Machine-learning estimates, not calculations

formula; method; remark; result
Fd-3m SrPd2(110) on Fd-3m Si(100); ML-estimated r²SCAN+rVV10; this method failed a lab check: work of separation; work of interfacial separation 3.1 J/m2
interface between Cu(111) and SiC(101̄0) (4H type); ML-estimated r²SCAN+rVV10; this method failed its lab check; work of separation (WoS) 2.9 J/m2